Estimated by a model fitted to DFT

## P4₂/mnm TiO₂(100)/Fm3̄m NaH(100) stack
ML-predicted r²SCAN+rVV10 results
work of separation (WoS): 0.38 J/m2

## P4₂/mnm RuO₂(110)/P6/mmm ScB₂(101̄1) stack
ML-predicted r²SCAN+rVV10 results
work of separation (WoS): 3.36 J/m2

## P4/mmm MnPt(110) on P21/c Pt5Se4(001)
ML-predicted r²SCAN+rVV10 results
work of separation (WoS): 2.2 J/m2

## Zr(0001) deposited on LiGaO₂(010) (β-NaFeO2 type)
ML-predicted r²SCAN+rVV10 results
remark: this method failed a lab check: a work of adhesion's change between two substrates
interfacial cleavage energy: 3.38 J/m2